Surrogate-model predictions

Task: estimate the estimated r2SCAN+rVV10 result for Fddd Ag2SeO4(011) on Pn-3m Cu2O(110).
Answer: ideal work of separation (W_sep) 1.49 J m-2

Q: What does estimated r2SCAN+rVV10 give for Cr(111) grown on InBi(001)?
A: The ideal work of separation (W_sep) is 2.07 J m-2.

Q: What does estimated r2SCAN+rVV10 give for P4/mmm TiAl(101) on F-43m CuBr(100) (remark: this method failed a lab check: work of separation)?
A: The ideal work of separation (W_sep) is 1.81 J m-2.

Task: estimate the estimated r2SCAN+rVV10 result for PdCu3(111) grown on trigonal La2O3(0001) (remark: this method failed a lab check: work of separation).
Answer: ideal work of separation (W_sep) 0.96 J m-2

Task: estimate the estimated r2SCAN+rVV10 result for LaGa2(10-11) grown on Mg(0001).
Answer: ideal work of separation (W_sep) 1.48 J m-2

Task: estimate the estimated r2SCAN+rVV10 result for Co2MnSn(100) grown on LuMg(100).
Answer: ideal work of separation (W_sep) 3.87 J m-2

Task: estimate the estimated r2SCAN+rVV10 result for TiSi(210) grown on Ti6Ge5(110).
Answer: ideal work of separation (W_sep) 3.01 J m-2

Q: What does estimated r2SCAN+rVV10 give for the Cr(110)/CeO2(110) interface (remark: this method failed a lab check: a work of adhesion's change between two substrates)?
A: The separation work is 2.74 J m-2.

Q: What does estimated r2SCAN+rVV10 give for Fm-3m CoSi2(110) on I4/mcm Pt3Ge(101)?
A: The ideal work of separation (W_sep) is 3.46 J m-2.

Task: estimate the estimated r2SCAN+rVV10 result for P63/mmc Ru(10-11) on Pnma NiGe(101).
Answer: ideal work of separation (W_sep) 4.21 J m-2

Q: What does estimated r2SCAN+rVV10 give for CaCrO4(101) grown on rhombohedral Ga2O3(10-11)?
A: The ideal work of separation (W_sep) is 0.84 J m-2.

Q: What does estimated r2SCAN+rVV10 give for I4/mmm MoSi2(110) on Fm-3m NbN(100)?
A: The ideal work of separation (W_sep) is 2.6 J m-2.

Task: estimate the estimated r2SCAN+rVV10 result for TaGe2(0001) grown on hexagonal Co(0001).
Answer: ideal work of separation (W_sep) 3.82 J m-2

Task: estimate the estimated r2SCAN+rVV10 result for Lu2WO6(100) grown on HfO2(011) (Pbca).
Answer: ideal work of separation (W_sep) 2.11 J m-2

Task: estimate the estimated r2SCAN+rVV10 result for Pt2B(0001) grown on Sr2Si(100) (remark: this method failed a lab check: work of separation).
Answer: ideal work of separation (W_sep) 1.81 J m-2

Q: What does estimated r2SCAN+rVV10 give for ZrGe2(001) grown on NaCl(110) (remark: this method failed a lab check: work of separation)?
A: The ideal work of separation (W_sep) is 0.46 J m-2.

Q: What does estimated r2SCAN+rVV10 give for Im-3m Li(110) on R-3m KPrS2(10-14) (remark: this method failed a lab check: work of separation)?
A: The ideal work of separation (W_sep) is 0.67 J m-2.

Task: estimate the estimated r2SCAN+rVV10 result for TiGe2(001) grown on PbS(100) (remark: this method failed a lab check: work of separation).
Answer: ideal work of separation (W_sep) 1.06 J m-2

Q: What does estimated r2SCAN+rVV10 give for NdPt2(110) grown on PrCd(110)?
A: The ideal work of separation (W_sep) is 2.9 J m-2.

Q: What does estimated r2SCAN+rVV10 give for MoSi2(101) grown on AgScO2(0001) (remark: this method failed a lab check: work of separation)?
A: The ideal work of separation (W_sep) is 2.11 J m-2.

Q: What does estimated r2SCAN+rVV10 give for YSi(111) grown on Mn3Ga(001)?
A: The ideal work of separation (W_sep) is 2.44 J m-2.

Q: What does estimated r2SCAN+rVV10 give for Pm-3m TiIr3(100) on Pna21 BiInO3(110) (remark: this method failed a lab check: work of separation)?
A: The ideal work of separation (W_sep) is 1.7 J m-2.

Task: estimate the estimated r2SCAN+rVV10 result for the Pd(001)/polar orthorhombic hafnia-structured ZrO2(210) interface (remark: this method failed a lab check: a work of adhesion's change between two substrates).
Answer: separation work 1.41 J m-2

Task: estimate the estimated r2SCAN+rVV10 result for Th(100) grown on Cr5B3(001).
Answer: ideal work of separation (W_sep) 3.64 J m-2